Surrogate-model predictions

BiO<sub>2</sub>(100)/LaFeO<sub>3</sub>(100) stack | ML-estimated r²SCAN+rVV10 | work of separation (WoS): 0.9 J/m2
Fm-3m ScSb(100) on Pm-3m VTc(100) | ML-estimated r²SCAN+rVV10 | work of separation (WoS): 4.12 J/m2
LaZn(111)/Pt(100) stack | ML-estimated r²SCAN+rVV10 | work of separation (WoS): 4.53 J/m2
TlI(001)/CdO(100) stack | ML-estimated r²SCAN+rVV10 | work of separation (WoS): 0.51 J/m2
TaSi<sub>2</sub>(10-10)/Tm(0001) stack | ML-estimated r²SCAN+rVV10 | work of separation (WoS): 3.63 J/m2
LaMg<sub>3</sub>(111)/MoO<sub>3</sub>(100) stack | ML-estimated r²SCAN+rVV10 (remark: this method failed a lab check: work of separation) | work of separation (WoS): 4.4 J/m2
MgB<sub>2</sub>(10-11)/K<sub>2</sub>PtS<sub>2</sub>(011) stack | ML-estimated r²SCAN+rVV10 (remark: this method failed a lab check: work of separation) | work of separation (WoS): 0.63 J/m2
Ca(111) on Mo-ended SrMoO3(001) (cubic perovskite structure) | ML-estimated r²SCAN+rVV10 (remark: this method has passed no lab check, and failed one on pairs that react) | interfacial cleavage energy: 2.15 J/m2
CuGaO<sub>2</sub>(01-12)/PbS(111) stack | ML-estimated r²SCAN+rVV10 | work of separation (WoS): 0.4 J/m2
Cmcm VB(010) on P42/mnm CoF2(101) | ML-estimated r²SCAN+rVV10 (remark: this method failed a lab check: work of separation) | work of separation (WoS): 2.66 J/m2
Bi(0001) on Y-ended YB2(11−21) (aluminium diboride structure) | ML-estimated r²SCAN+rVV10 (remark: this method has passed no lab check, and failed one on pairs that react) | interfacial cleavage energy: 1.29 J/m2
Cr<sub>5</sub>B<sub>3</sub>(001)/HfMo<sub>2</sub>(100) stack | ML-estimated r²SCAN+rVV10 | work of separation (WoS): 5.63 J/m2
Pm-3m TbZn(100) on I4/m Nb5Se4(110) | ML-estimated r²SCAN+rVV10 | work of separation (WoS): 2.31 J/m2
DyH<sub>2</sub>(111)/CaMg<sub>2</sub>N<sub>2</sub>(0001) stack | ML-estimated r²SCAN+rVV10 (remark: this method failed a lab check: work of separation) | work of separation (WoS): 1.35 J/m2
thallium hexachloroplatinate (100) [Fm3̄m]/magnesium tungstate (110) [P2/c] junction | ML-estimated r²SCAN+rVV10 | work of separation (WoS): 0.2 J/m2
Cu(100)/KI(100) stack | ML-estimated r²SCAN+rVV10 (remark: this method failed a lab check: work of separation) | work of separation (WoS): 0.46 J/m2
NdCd(110)/Pt(110) stack | ML-estimated r²SCAN+rVV10 | work of separation (WoS): 4.64 J/m2
Nb(110)/WTe<sub>2</sub>(001) stack | ML-estimated r²SCAN+rVV10 | work of separation (WoS): 1.65 J/m2
ZrIr<sub>3</sub>(100)/Si(100) stack | ML-estimated r²SCAN+rVV10 (remark: this method failed a lab check: work of separation) | work of separation (WoS): 5.86 J/m2
Rb<sub>2</sub>O(110)/KBr(100) stack | ML-estimated r²SCAN+rVV10 | work of separation (WoS): 0.37 J/m2
Cu(110)/Pt<sub>2</sub>Ge<sub>3</sub>(100) stack | ML-estimated r²SCAN+rVV10 | work of separation (WoS): 2.85 J/m2
film of Pt(001) on SrMoO<sub>4</sub>(001) (scheelite type) | ML-estimated r²SCAN+rVV10 (remark: this method failed a lab check: a work of adhesion's change between two substrates) | interfacial cleavage energy: 0.82 J/m2
PaOBr<sub>3</sub>(10-1)/MgI<sub>2</sub>(01-11) stack | ML-estimated r²SCAN+rVV10 | work of separation (WoS): 0.23 J/m2